Surrogate-model predictions

At the ML-estimated HSE06 level, the Sn_Hf-N_O associate in o-hafnium(IV) oxide [Pca21] shows a complex binding energy (isolated defects minus complex) for neutral pair from neutral constituents of 0.31 eV.
According to ML-estimated HSE06, the Cl_i-S_Si associate in 4H-carborundum has a complex binding energy (isolated defects minus complex) for S_Si^•• + Cl_i^• ⇌ (S_Si-Cl_i)^••• of -0.75 eV.